# Neural-network predictions for possibly hypothetical materials (not simulated directly)

Ga4Rh5V [Cmmm] was studied in ML-DFT-r2SCAN, where its bulk elastic modulus equals 213 GPa. Within ML-DFT-r2SCAN, 4H-SiC(000-1) with a Ti overlayer is found to have an interfacial energy of -1.5 J m⁻². a-HfO2–La2O3–ZrO2–Al2O3 (66.7 mol% HfO2, 12.5 mol% La2O3, 14.3 mol% ZrO2, 6.5 mol% Al2O3) was studied in ML-r2SCAN+rVV10 (remark: a learned potential made the glass), where its mass per unit volume equals 7.7 g/cm3. Within ML-DFT-r2SCAN, the Tc impurity in Pt at T = 900 K is found to have a ΔG_seg (bulk → GB) of 0.0 eV. Ga3Na4Si3O12Cl [P-1] (T = 300 K) was studied in ML-DFT-r2SCAN, where its k_L (no isotope scattering) equals 2.8 W/m·K. the β-Al1.5In0.25Ga0.25O3/β-Al0.25In0.25Ga1.5O3 heterojunction, strained to β-Al1.25In0.25Ga0.5O3 (010) was studied in an ML model of a dielectric-dependent hybrid + spin-orbit coupling (remark: this method failed a lab check), where its CBO (second layer − the first layer) equals -1.0 eV. Within ML-DFT-r2SCAN, OsTc3 [P6_3/mmc] is found to have a plasma energy ħω_p of 7.3 eV. Within ML-DFT-r2SCAN, a-SiO2-Lu2O3 (molar ratio 93:7) (remark: a learned potential made the glass) is found to have an ε_s of 4.9. Pm-3m Ti3AlC(110) on R-3 CaSnF6(11-20) was studied in ML-r2SCAN+rVV10 with HSE06 band edges (remark: this method failed a lab check), where its electron barrier height equals 0.6 eV. Within ML-DFT-r2SCAN, Sm2C3N6 [C2/m] (remark: 4f levels left out) is found to have a predicted VBM–CBM gap of 2.7 eV. TiS3 monolayer/Pd(100) was studied in ML-r2SCAN+rVV10 with HSE06 band edges (remark: this method failed a lab check), where its electron barrier height equals 0.3 eV. Zn5Te7 [P-1] was studied in ML-r2SCAN+rVV10, where its bulk elastic modulus equals 35 GPa. Within ML-r2SCAN+rVV10 with HSE06 band edges, Fm-3m CaF2(110) on P4mm PbZrO3(100) is found to have a VBO (film − the substrate) of -3.8 eV. Within ML-DFT-r2SCAN, Si(001) with a PdH overlayer, with Sb segregated at the interface is found to have an interfacial energy of -0.5 J m⁻². LiCrNd2O6H [Cc] was studied in ML-r2SCAN+U, where its enthalpy of formation equals -2.8 eV/atom. a KNdTe2(10-14)/GaBO3(10-11) junction was studied in ML-r2SCAN+rVV10 (remark: this method failed a lab check), where its work of separation per unit area equals 0.8 J m⁻². Rb3LaAc2O6 [C2/m] was studied in ML-DFT-HSE06, where its predicted VBM–CBM gap equals 4.4 eV. Within an ML model of a calculation of effective masses (r2SCAN on HSE06's structure, without spin-orbit coupling), In4BaO7 [C2/c] is found to have a direction-averaged hole mass of 2.4 m0. Within ML-HSE06 + spin-orbit coupling, the GaSb0.25As0.75/Ga0.5Al0.5As heterojunction, strained to GaAs (001) (remark: this method failed a lab check) is found to have a CBO (second layer − the first layer) of 0.3 eV. phosphorene monolayer/As(01-12) was studied in ML-r2SCAN+rVV10 with HSE06 band edges (remark: this method failed a lab check), where its electron barrier height equals 0.6 eV. Within ML-r2SCAN+rVV10, a-Nb2O5-SiO2-ZrO2 (molar ratio 65.3:18.2:16.5) (remark: a learned potential made the glass) is found to have an energy of formation from the elements of -2.9 eV/atom. Within ML-DFT-r2SCAN, CuLa2BaO5 [I4/mcm] is found to have an enthalpy of formation of -2.9 eV/atom. Within ML-DFT-HSE06, a-Ga0.93Ti0.07O1.17N0.24 (remark: a learned potential made the glass) is found to have a predicted gap with tail states of 3.5 eV. ZnGeP2(100)/ZnSe(110) was studied in ML-r2SCAN+rVV10 with HSE06 band edges, where its VBO (film − the substrate) equals 0.6 eV.